Estimated by a model fitted to DFT

We ran ML-estimated r2SCAN+rVV10 on a film of Rh(001) on fluorite-type CoSi2(110) (remark: this method has passed no lab check, and failed one on pairs that react) and found that its interface separation energy is 4.71 J/m^2.
When hexagonal Ru(10-10)/hexagonal CdS(10-10) is calculated with ML-estimated r2SCAN+rVV10 (remark: this method failed a lab check: work of separation), the work of separation per unit area is 1.97 J/m^2.